{"compound": "Rb3Ac2NpS6", "space_group": "C2/m", "system": "(110) face", "method": "ML-r2SCAN+rVV10", "surface energy σ [J/m2]": 0.62}
{"compound": "InTi2O5", "space_group": "C2/c", "method": "ML-HSE06, on the structure from r2SCAN", "ε_∞": 5.69}
{"compound": "ZnSTe (Te content 37.5%)/HgZnS (Hg content 25%) heterojunction, pseudomorphic on InP(001)", "method": "ML-HSE06 + spin-orbit coupling", "remark": "this method failed a lab check", "conduction band offset E_c(Hg0.25Zn0.75S) − E_c(ZnS0.625Te0.375) [eV]": -0.62}
{"compound": "a-ZrO2/largely disordered HfRu interface", "method": "ML-DFT (r2SCAN)", "remark": "a learned potential made the glass", "work of separation W_sep without relaxation [J/m2]": 4.33}
{"compound": "Li2Fe3O5", "space_group": "C2/m", "system": "neutral iron monovacancy (V_Fe), Fe-rich regime", "method": "ML-DFT (r2SCAN)", "energy of formation [eV]": 1.93}
{"compound": "MoSi2O7", "space_group": "Pnnm", "method": "ML-r2SCAN+U", "E_f [eV/atom]": -2.57}
{"compound": "orthorhombic HfTe5(010)/cubic Si(111), coincidence cell 2", "method": "ML-r2SCAN+rVV10 with HSE06 band edges", "remark": "this method failed a lab check", "electron Schottky barrier [eV]": 0.49}
{"compound": "Li4Sr3Sn2N6", "space_group": "C2/m", "method": "ML-DFT (r2SCAN)", "electron band mass [mₑ]": 0.29}
{"compound": "Cs2TiTe3O12", "space_group": "R-3m", "method": "ML-r2SCAN+rVV10", "B_0 [GPa]": 126}
{"compound": "β-Al0.75In0.25GaO3/β-Al1.25In0.5Ga0.25O3 on β-Lu2O3(001)", "method": "an ML model of a dielectric-dependent hybrid + spin-orbit coupling", "remark": "this method failed a lab check", "valence band offset E_v(β-Al0.75In0.25GaO3) − E_v(β-Al1.25In0.5Ga0.25O3) [eV]": 0.20}
{"compound": "Ru(0001)/1L-MoSSe (S side down) junction", "method": "ML-r2SCAN+rVV10 with HSE06 band edges", "remark": "this method failed a lab check", "electron Schottky barrier [eV]": 0.64}
{"compound": "Au2Cu4Ga3Al", "space_group": "P-4m2", "method": "ML-DFT (r2SCAN)", "rigidity modulus [GPa]": 35.2}
{"compound": "Ni", "space_group": "P6/mmm", "system": "dilute Mn solute", "method": "ML-DFT (r2SCAN)", "solution energy E_sol (elemental solute reference) [eV]": -0.45}
{"compound": "Sr5Ru4O15", "space_group": "P-3c1", "system": "(10-14) surface", "method": "ML-DFT (r2SCAN)", "ionization energy [eV]": 5.00}
{"compound": "AuP2", "space_group": "P21/c", "system": "carbon dopant on a phosphorus site (C_P)", "method": "ML-r2SCAN with HSE06 band edges", "remark": "further charges may be stable", "ε(0/−1) − E_v [eV]": 0.06}
{"compound": "CaNi3Ge2", "space_group": "P63/mmc", "system": "neutral Ca vacancy, Ca-rich", "method": "ML-DFT (r2SCAN)", "energy of formation [eV]": 3.24}
{"compound": "amorphous Si94Sr6 oxynitride with 40% N", "method": "ML-DFT (r2SCAN)", "remark": "a learned potential made the glass", "estimated E_g including tail states [eV]": 3.43}
{"compound": "Ba2HfF8", "space_group": "Cm", "method": "ML-DFT (r2SCAN)", "E_f [eV/atom]": -3.92}
{"compound": "PdMnO3", "space_group": "P-1", "method": "ML-DFT (r2SCAN)", "B_0 [GPa]": 184}
{"compound": "Rb2Bi2(SO3)3F2", "space_group": "Cm", "system": "carbon dopant on a bismuth site (C_Bi)", "method": "ML-r2SCAN with HSE06 band edges", "remark": "further charges may be stable", "ε(0/−1) − E_v [eV]": 2.35}
{"compound": "amorphous La62Ge30Ti8 oxynitride with 33% N", "method": "an ML model of a learned potential", "dens. [g cm⁻³]": 5.53}
{"compound": "Al2MgZrO6", "space_group": "P21/c", "method": "ML-r2SCANh", "static dielectric constant κ": 15.6}
{"compound": "Ni(100)/1L-GaSe junction", "method": "ML-r2SCAN+rVV10 with HSE06 band edges", "remark": "this method failed a lab check", "electron Schottky barrier [eV]": 0.94}
{"compound": "Mn2Ru3Pt3", "space_group": "P3", "method": "ML-DFT (r2SCAN)", "plasma frequency ω_p [eV]": 2.99}